Surrogate-model predictions

At the ML-estimated r2SCAN+rVV10 level, Pmmn Ag3Sn(001) on Fm-3m LaSe(100) shows a separation work of 1.3 J/m2. At the ML-estimated r2SCAN+rVV10 level, YH2(110) (Fm-3m) grown on NbN(100) (Fm-3m) shows a separation work of 1.87 J/m2. At the ML-estimated r2SCAN+rVV10 level, TmMg(100) (Pm-3m) grown on MgTiO3(0001) (R-3) (remark: this method failed a lab check: work of separation) shows a separation work of 2.12 J/m2. At the ML-estimated r2SCAN+rVV10 level, P4/mbm Mo3B2(100) on Pm-3m TmIn3(110) shows a separation work of 3.16 J/m2.